Estimates, from a fitted model

For each compound: ML-estimated band-gap energy [eV]; ML-estimated melting point [K]; ML-estimated enthalpy of formation [eV per atom]; ML-estimated volume per atom [Å³]
CrOBr2 1.38 820 -1.27 20.9
C2Ga8S 1.35 1000 -0.10 16.80
Ce0.2Eu0.8WN3 1.19 1800 -0.98 12.84
C7I0.9Br0.1NF4 2.38 550 -0.41 14.83
Sr2RuO3.6S0.4 0.56 1600 -2.36 14.52
CuInS0.62Se1.38 1.10 1200 -0.55 23.2
SiAg2Se3 1.86 930 -0.34 24.0
KNa2GaS3 3.46 1000 -1.30 24.3
Lu2TeO2 2.02 2200 -3.15 18.18
Sr2MgSi2S6O 4.38 1400 -1.86 22.4
SrSe3Bi 0.71 1200 -1.07 28.6
Tb(CuS)3 1.64 1400 -1.04 17.65
CsTa3Mo2Pb4O16 2.62 1500 -2.26 14.55
LiAsO2.1S0.9 (R-3, rhombohedral) 3.38 650 -1.43 15.46
CaTi0.75Sn0.25O3 3.44 2000 -3.22 11.42
Tl2CoC4N4 3.56 640 0.25 18.49
GeSe0.18S0.82 1.45 870 -0.33 21.0
GdAlCdO4 4.43 1900 -2.99 12.51
Ba2ZnMoSe6 1.07 1300 -1.23 27.0
K2HgTe2 1.90 890 -0.82 37.7
Cs6SeI4 3.92 900 -1.65 48.4
BaSbSe3 1.38 1100 -1.11 30.2
Er(InSe2)3 1.18 1300 -0.99 26.3
Na0.14K0.86AsSe2 1.91 720 -0.66 29.3
In10Sr6S21 2.76 1400 -1.32 24.9
InCu0.6Ag0.4Se2 1.03 1200 -0.49 25.5
CuAl0.65Ga0.35O2 2.97 1800 -2.08 10.59
Gd3MoCl3O6 3.12 1600 -3.00 15.38
Ge0.99Ti0.018Zr0.002Te 0.66 860 -0.22 27.3
Sb2Zn3Te9Bi2 0.48 860 -0.28 30.8
CsSc(SO3)2 5.46 1100 -2.23 16.54
BaAl2SiH4 1.79 990 -0.35 15.47